ML-r2SCAN+rVV10 with HSE06 band edges predicts that Pm-3m SrTiO3(100) on P21/c LaTaO4(011), fit 2 has an E$_{v}$(SrTiO$_{3}$) - E$_{v}$(LaTaO$_{4}$) of 0.36 eV.
ML-DFT-r2SCAN predicts that Ba3SrGa4Al2O12Te (space group Cm) has a bulk modulus B$_{0}$ of 77 GPa.
ML-HSE06 + SOC gives Zn0.1875Cd0.8125Se/In0.5Ga0.5P on In0.4375Ga0.5625P(001) (remark: this method failed a lab check) an E$_{v}$(Zn$_{0.1875}$Cd$_{0.8125}$Se) - E$_{v}$(In$_{0.5}$Ga$_{0.5}$P) of -0.12 eV.
ML-r2SCAN+rVV10 predicts that amorphous Co67Hf33 oxide (remark: a learned potential made the glass) has a formation energy E$_{f}$ of -2.50 eV per atom.
ML-DFT-r2SCAN gives tetragonal IrNb$_{2}$Ti (space group P4$_{2}$/mmc) (remark: without LO-TO splitting) a top zone-centre optical mode of 330 1/cm.
ML-DFT-r2SCAN gives the (10$\bar{1}$) surface plane of monoclinic RuHfRa$_{2}$O$_{6}$ (space group P2$_{1}$/c) an E$_{surf}$ of 1.25 J m-2.
ML-r2SCAN+rVV10 predicts that amorphous La74Ba26 oxide (remark: a learned potential made the glass) has a Young's modulus of elasticity of 59 GPa.
ML-r2SCAN+rVV10 with HSE06 band edges predicts that KTaO$_{3}$(100) (Pm$\bar{3}$m)/MgO(100) (Fm$\bar{3}$m) has an E$_{v}$(KTaO$_{3}$) - E$_{v}$(MgO) of -0.83 eV.
ML-r2SCAN+rVV10 gives FHfN (space group P63mc) a G-modulus of 59 GPa.
ML-r2SCAN with HSE06's shift predicts that Si$_{50}$As$_{29}$Al$_{21}$ glass (remark: a learned potential made the glass; this method failed a lab check) has a predicted optical gap E$_{opt}$ from Tauc extrapolation of 1.66 eV.
ML-DFT-r2SCAN predicts that the (010) surface plane of orthorhombic Ir$_{2}$Th (space group Pmn2$_{1}$) has a vacuum work function of 3.75 eV.
ML-DFT-HSE06 predicts that SmAc(AlO3)2 (space group P4/mmm) (remark: 4f levels left out) has a predicted E$_{g}$ of 5.40 eV.
ML-DFT-r2SCAN predicts that a dilute Ti dopant in hexagonal silver (space group P6$_{3}$/mmc) has an E$_{sol}$ relative to the pure solute element of 0.63 eV.
ML-HSE06 + SOC predicts that the junction between In$_{0.5625}$Ga$_{0.4375}$As$_{0.125}$P$_{0.875}$ and Al$_{0.375}$Ga$_{0.625}$As, coherently strained to (110)-oriented GaP (remark: this method failed a lab check) has an E$_{v}$(In$_{0.5625}$Ga$_{0.4375}$As$_{0.125}$P$_{0.875}$) - E$_{v}$(Al$_{0.375}$Ga$_{0.625}$As) of -0.12 eV.
ML-DFT-r2SCAN gives the (410) surface plane of cubic InRh$_{2}$Sc (space group Fm$\bar{3}$m) a hydrogen adsorption energy calculated with the r²SCAN functional of -0.81 eV.
ML-r2SCAN with HSE06 band edges gives an O interstitial (O$_{\mathrm{i}}$) in triclinic Ba$_{8}$Al$_{10}$O$_{41}$In$_{12}$ (space group P$\bar{1}$) (in the growth that favours it most) (remark: further charges may be stable) a defect formation energy E^f for a mid-gap Fermi level of 2.05 eV.
ML-RPBE gives the (001) surface plane of orthorhombic Au$_{4}$Ni$_{5}$Pd$_{3}$ (space group Pmmm) a ΔE_N (RPBE) of 2.02 eV.
ML-r2SCAN+rVV10 predicts that monoclinic WZr$_{2}$O$_{7}$ (space group P2$_{1}$) has a conduction-band effective mass of 1.90 m₀.
ML-r2SCAN with HSE06's shift gives As$_{51}$Ag$_{30}$Y$_{19}$ glass (remark: a learned potential made the glass; this method failed a lab check) a predicted optical gap E$_{opt}$ from Tauc extrapolation of 1.28 eV.
ML-r2SCAN and r2SCAN+rVV10 predicts that trigonal Ca$_{2}$BaSe$_{3}$ (space group P$\bar{3}$m1) has a static k value of 11.6.
ML-r2SCAN+rVV10 gives orthorhombic Tl$_{3}$FrBr$_{4}$ (space group Cmmm) a conduction-band effective mass of 0.39 m₀.
ML-DFT-r2SCAN gives hexagonal Al$_{6}$Pt$_{4}$Ca (space group P$\bar{6}$m2) an ω$_{p}$ of 4.98 eV.
ML-r2SCAN+rVV10 with HSE06 band edges gives Y$_{2}$C(10$\bar{1}$4) (R$\bar{3}$m) on top of Mg$_{2}$Sn(110) (Fm$\bar{3}$m), fit 2 (remark: this method failed a lab check) a Schottky barrier height for electrons of 0.03 eV.
ML-DFT-r2SCAN predicts that orthorhombic Ga$_{3}$PtCa$_{4}$ (space group Pmc2$_{1}$) has a G-modulus of 20.5 GPa.